AuPdRhSn (F4̄3m)
functional: ML-r2SCAN
Poisson's ratio: 0.440